Estimates for ideal, clean interfaces

Calculations on TiSi2(001) (Fddd) on a trigonal BaMg2Sb2(0001) substrate with ML-predicted r²SCAN+rVV10 (remark: this method failed a lab check: work of separation) yield an interfacial work of separation of 1.58 J/m2.
Calculations on cubic NiAl(110) on a trigonal SiO2(01-11) substrate with ML-predicted r²SCAN+rVV10 (remark: this method failed a lab check: work of separation) yield an interfacial work of separation of 1.56 J/m2.
With ML-predicted r²SCAN+rVV10, we obtain for In(101) on a B-terminated ReB2(0001) substrate (remark: this method has passed no lab check, and failed one on pairs that react) an interfacial work of separation of 1.11 J/m2.
With ML-predicted r²SCAN+rVV10, we obtain for Fd-3m YPt2(110) on Pm-3m CoGa(110) an interfacial work of separation of 3.1 J/m2.
With ML-predicted r²SCAN+rVV10, we obtain for ζ-Fe2N-type V2C(110) on a cubic LuRh2(110) substrate an interfacial work of separation of 5.28 J/m2.
Calculations on hexagonal NiSb(10-10) on a trigonal La2O3(0001) substrate with ML-predicted r²SCAN+rVV10 (remark: this method failed a lab check: work of separation) yield an interfacial work of separation of 0.43 J/m2.
With ML-predicted r²SCAN+rVV10, we obtain for face-centered cubic Pt(100) on a pyrochlore La2Sn2O7(100) substrate (remark: this method failed a lab check: work of separation) an interfacial work of separation of 1.37 J/m2.
With ML-predicted r²SCAN+rVV10, we obtain for orthorhombic FeAl3Si2(001) on a half-Heusler NbFeSb(100) substrate (remark: this method failed a lab check: work of separation) an interfacial work of separation of 3.4 J/m2.
Calculations on rhombohedral MoS2(0001) on a tetragonal BaTiO3(100) substrate with ML-predicted r²SCAN+rVV10 yield an interfacial work of separation of 0.61 J/m2.
Calculations on P-Ti3AlC(100) on a tetragonal BaHfN2(001) substrate with ML-predicted r²SCAN+rVV10 (remark: this method failed a lab check: work of separation) yield an interfacial work of separation of 1.8 J/m2.
With ML-predicted r²SCAN+rVV10, we obtain for P21/m HfSe3(001) on P4/nmm LaCuOS(001) an interfacial work of separation of 0.68 J/m2.
With ML-predicted r²SCAN+rVV10, we obtain for cubic Nb3Al2C(110) on a cubic Mo3Ga(110) substrate an interfacial work of separation of 5.13 J/m2.
Calculations on tetragonal ZrAl3(101) on a tetragonal BaTiO3(210) substrate with ML-predicted r²SCAN+rVV10 (remark: this method failed a lab check: work of separation) yield an interfacial work of separation of 1.87 J/m2.
With ML-predicted r²SCAN+rVV10, we obtain for monoclinic Pt6Si5(001) on a rhombohedral Bi(01-12) substrate an interfacial work of separation of 1.6 J/m2.
Calculations on Pb(001) on TiAl-ended Ti3AlN(111) (antiperovskite structure) with ML-predicted r²SCAN+rVV10 (remark: this method has passed no lab check, and failed one on pairs that react) yield an interfacial work of separation of 1.92 J/m2.
Calculations on monoclinic Ga2O3(100) on a chalcopyrite AgGaTe2(103) substrate with ML-predicted r²SCAN+rVV10 yield an interfacial work of separation of 0.36 J/m2.
Calculations on cubic ThN(100) on a hexagonal Dy(0001) substrate with ML-predicted r²SCAN+rVV10 yield an interfacial work of separation of 2.16 J/m2.
With ML-predicted r²SCAN+rVV10, we obtain for P63/mmc Zr(10-10) on P4/mmm CoPt(001) an interfacial work of separation of 5.11 J/m2.
With ML-predicted r²SCAN+rVV10, we obtain for orthorhombic YGe(010) on a TaN(10-11) (P-62m) substrate an interfacial work of separation of 2.58 J/m2.
With ML-predicted r²SCAN+rVV10, we obtain for ζ-Fe2N-type V2C(010) on a tetragonal BaAu2O4(110) substrate (remark: this method failed a lab check: work of separation) an interfacial work of separation of 4.27 J/m2.
Calculations on orthorhombic LaRh(010) on a tetragonal HfH2(101) substrate with ML-predicted r²SCAN+rVV10 yield an interfacial work of separation of 1.52 J/m2.
Calculations on hexagonal K3Bi(10-10) on a hexagonal NaO(0001) substrate with ML-predicted r²SCAN+rVV10 yield an interfacial work of separation of 0.56 J/m2.
With ML-predicted r²SCAN+rVV10, we obtain for CuAu-type NbIr(101) on a 4H SiC(11-20) substrate (remark: this method failed a lab check: work of separation) an interfacial work of separation of 4.02 J/m2.
With ML-predicted r²SCAN+rVV10, we obtain for In(101) on ZnTiO3(10−14) (ilmenite structure) (remark: this method failed a lab check: a work of adhesion's change between two substrates) an interfacial work of separation of 0.59 J/m2.
With ML-predicted r²SCAN+rVV10, we obtain for cubic K2PdCl6(111) on a rhombohedral NaYS2(0001) substrate an interfacial work of separation of 0.53 J/m2.
Calculations on pyrochlore Bi2Ir2O7(111) on a cubic PbSe(111) substrate with ML-predicted r²SCAN+rVV10 (remark: this method failed a lab check: work of separation) yield an interfacial work of separation of 0.75 J/m2.
Calculations on Au(001) on a LiGaO2(100) substrate with ML-predicted r²SCAN+rVV10 (remark: this method failed a lab check: a work of adhesion's change between two substrates) yield an interfacial work of separation of 1.37 J/m2.
Calculations on tetragonal CuAl2(101) on a hexagonal Ta2GaC(0001) substrate with ML-predicted r²SCAN+rVV10 yield an interfacial work of separation of 3.89 J/m2.
Calculations on A15 Nb3Te(100) on a trigonal Ge2Sb2Te5(0001) substrate with ML-predicted r²SCAN+rVV10 (remark: this method failed a lab check: work of separation) yield an interfacial work of separation of 2.14 J/m2.
With ML-predicted r²SCAN+rVV10, we obtain for P4/mmm TaRu(111) on P6/mmm VB2(10-11) an interfacial work of separation of 4.22 J/m2.
Calculations on tetragonal PbTiO3(100) on a cubic Co3O4(100) substrate with ML-predicted r²SCAN+rVV10 yield an interfacial work of separation of 2.45 J/m2.
Calculations on Hf(0001) on a MgTiO3(0001) substrate with ML-predicted r²SCAN+rVV10 (remark: this method failed a lab check: a work of adhesion's change between two substrates) yield an interfacial work of separation of 2.24 J/m2.